Surrogate-model predictions

surrogate r²SCAN+rVV10 predicts that Fm-3m Ca(100) deposited on I4/mmm NbGa3(001) has a work per unit area to separate the interface into two free surfaces of 2.15 J/m².

surrogate r²SCAN+rVV10 gives P-6m2 WC(10-11) deposited on Fm-3m Ag(111) a work per unit area to separate the interface into two free surfaces of 2.73 J/m².

surrogate r²SCAN+rVV10 gives P4mm PbTiO3(100) on Pnma Sb2Se3(100) a work per unit area to separate the interface into two free surfaces of 0.43 J/m².

surrogate r²SCAN+rVV10 predicts that P-3m1 HfTe2(0001) deposited on Fm-3m RbBr(110) (remark: this method failed a lab check: work of separation) has a work per unit area to separate the interface into two free surfaces of 0.2 J/m².

surrogate r²SCAN+rVV10 predicts that Fm-3m Co2FeAl(110) on Pm-3m ScPt3(111) has a work per unit area to separate the interface into two free surfaces of 3.9 J/m².

surrogate r²SCAN+rVV10 predicts that Pnma Ru4Si3(001) deposited on Im-3m Fe(110) has a work per unit area to separate the interface into two free surfaces of 4.16 J/m².

surrogate r²SCAN+rVV10 predicts that P-43m Cu3TaSe4(100) deposited on P42/mmc PtS(101) has a work per unit area to separate the interface into two free surfaces of 0.57 J/m².

surrogate r²SCAN+rVV10 gives I4/mmm MoSi2(001) deposited on P42/mnm MoO2(100) a work per unit area to separate the interface into two free surfaces of 1.8 J/m².

surrogate r²SCAN+rVV10 gives P-62m TaN(11-20) on Pm-3m ThRh3(100) a work per unit area to separate the interface into two free surfaces of 3.42 J/m².

surrogate r²SCAN+rVV10 gives P63/mmc Ti2GaC(0001) on F-43m GaSb(110) (remark: this method failed a lab check: work of separation) a work per unit area to separate the interface into two free surfaces of 2.83 J/m².

surrogate r²SCAN+rVV10 predicts that a Re(0001)/TiSi2(010) (C49 structure) stack (remark: this method has passed no lab check, and failed one on pairs that react) has a reversible work per unit area to separate the interface into two free surfaces of 5.03 J/m².

surrogate r²SCAN+rVV10 predicts that Fddd TiGe2(010) deposited on Fd-3m LaMg2(100) has a work per unit area to separate the interface into two free surfaces of 2.45 J/m².

surrogate r²SCAN+rVV10 gives a Sn(100)/KCl(110) (rock salt type) stack (remark: this method failed a lab check: a work of adhesion's change between two substrates) a reversible work per unit area to separate the interface into two free surfaces of 0.31 J/m².

surrogate r²SCAN+rVV10 predicts that Cmcm SrSn(001) deposited on R-3m NiBr2(0001) (remark: this method failed a lab check: work of separation) has a work per unit area to separate the interface into two free surfaces of 0.41 J/m².

surrogate r²SCAN+rVV10 gives Pnma Cr3C2(001) deposited on R-3c Ni3C(11-23) a work per unit area to separate the interface into two free surfaces of 4.91 J/m².

surrogate r²SCAN+rVV10 gives P63/mmc MnSb(10-10) deposited on Fm-3m Pt(100) a work per unit area to separate the interface into two free surfaces of 3.39 J/m².

surrogate r²SCAN+rVV10 gives I4/mcm Hf2Ge(211) deposited on I4/mmm Ca4Sb2O(001) (remark: this method failed a lab check: work of separation) a work per unit area to separate the interface into two free surfaces of 1.28 J/m².

surrogate r²SCAN+rVV10 predicts that Cmcm YGe3(001) deposited on F-43m NiMnSb(111) has a work per unit area to separate the interface into two free surfaces of 2.65 J/m².

surrogate r²SCAN+rVV10 gives Cmce Ga(111) deposited on I41/amd Sn(100) a work per unit area to separate the interface into two free surfaces of 1.23 J/m².

surrogate r²SCAN+rVV10 predicts that P-62m Pd2Ge(10-10) deposited on Fm-3m Ag(111) has a work per unit area to separate the interface into two free surfaces of 2.34 J/m².

surrogate r²SCAN+rVV10 gives P21/c MoO2(010) deposited on P-31m BaSb2O6(11-20) (remark: this method failed a lab check: work of separation) a work per unit area to separate the interface into two free surfaces of 2.03 J/m².

surrogate r²SCAN+rVV10 predicts that P41212 SiO2(001) on Pnma Sr3GeO(010) has a work per unit area to separate the interface into two free surfaces of 2.99 J/m².

surrogate r²SCAN+rVV10 predicts that Fm-3m LaSb(100) on I4/mmm Pt2Si(100) has a work per unit area to separate the interface into two free surfaces of 1.87 J/m².

surrogate r²SCAN+rVV10 gives a Cu(111)/Ca-terminated CaZrO3(010) (orthorhombic perovskite type) stack (remark: this method failed a lab check: a work of adhesion's change between two substrates) a reversible work per unit area to separate the interface into two free surfaces of 1.14 J/m².

surrogate r²SCAN+rVV10 gives Fm-3m ScB12(100) deposited on I41md NbP(001) a work per unit area to separate the interface into two free surfaces of 4.11 J/m².

surrogate r²SCAN+rVV10 gives Pm-3m CuAu3(100) deposited on Pm-3m NiAl(110) a work per unit area to separate the interface into two free surfaces of 3.08 J/m².

surrogate r²SCAN+rVV10 predicts that P63/mcm Hf5Al3N(10-11) on P63/mcm Hf5Ge3(10-11) has a work per unit area to separate the interface into two free surfaces of 3.77 J/m².

surrogate r²SCAN+rVV10 predicts that Pm-3m TiRe(110) deposited on P4/nmm BaHCl(001) (remark: this method failed a lab check: work of separation) has a work per unit area to separate the interface into two free surfaces of 0.87 J/m².

surrogate r²SCAN+rVV10 gives P63/mcm Hf5Si3(0001) on P-3m1 Nd2O3(01-11) (remark: this method failed a lab check: work of separation) a work per unit area to separate the interface into two free surfaces of 1.95 J/m².

surrogate r²SCAN+rVV10 gives P63/mmc Re(0001) deposited on P213 CoSi(111) a work per unit area to separate the interface into two free surfaces of 4.5 J/m².

surrogate r²SCAN+rVV10 gives Im-3m Ra(110) deposited on Fm-3m PbTe(110) (remark: this method failed a lab check: work of separation) a work per unit area to separate the interface into two free surfaces of 0.81 J/m².

surrogate r²SCAN+rVV10 predicts that F-43m LiAlSi(110) deposited on Fd-3m Ca2Ta2O7(110) has a work per unit area to separate the interface into two free surfaces of 0.74 J/m².